# Surrogate-model predictions for known or invented materials

Q: What does ML-r2SCAN give for Ca8Mg7Ga2F36 (Immm)?
A: The vibrational free energy (1000 K) is -252 meV/atom.

Q: What does ML-r2SCAN give for MgAuF6 (R-3)?
A: The vibrational free energy (1000 K) is -280 meV/atom.

Task: estimate the ML-r2SCAN result for BaSiN2 (P21/c, #14).
Answer: vibrational free energy (1000 K) -212 meV/atom

Task: estimate the ML-r2SCAN result for RaGaF5 (P212121, #19).
Answer: vibrational free energy (1000 K) -315 meV/atom

Task: estimate the ML-r2SCAN result for MgAl2SeO6 (C2/c, #15).
Answer: vibrational free energy (1000 K) -155 meV/atom

Q: What does ML-r2SCAN give for LuMoO4H (P21/c)?
A: The vibrational free energy (1000 K) is -166 meV/atom.

Task: estimate the ML-r2SCAN+U result for BeTcO3 (Cmcm, #63).
Answer: vibrational free energy (1000 K) -127 meV/atom

Q: What does ML-r2SCAN+rVV10 give for KYS2 (R-3m)?
A: The vibrational free energy (1000 K) is -369 meV/atom.

Task: estimate the ML-r2SCAN+rVV10 result for CaMn2P2 (P-3m1, #164).
Answer: vibrational free energy (1000 K) -329 meV/atom

Task: estimate the ML-r2SCAN result for Mg35Ir (P-6m2).
Answer: vibrational free energy (1000 K) -364 meV/atom

Task: estimate the ML-r2SCAN result for Ti5Sr3O (P63/mcm).
Answer: vibrational free energy (1000 K) -393 meV/atom

Task: estimate the ML-r2SCAN+U result for Li2CrV(P2O7)2 (P1).
Answer: vibrational free energy (1000 K) -129 meV/atom

Task: estimate the ML-r2SCAN result for K4OI2 (I4/mmm).
Answer: vibrational free energy (1000 K) -526 meV/atom

Q: What does ML-r2SCAN give for FrHF2 (I4/mcm)?
A: The vibrational free energy (1000 K) is -327 meV/atom.

Task: estimate the ML-r2SCAN result for Ca5Si2N6 (C2/c, #15).
Answer: vibrational free energy (1000 K) -198 meV/atom

Q: What does ML-r2SCAN+U give for PrMnCrO5 (P-1, #2)?
A: The vibrational free energy (1000 K) is -198 meV/atom.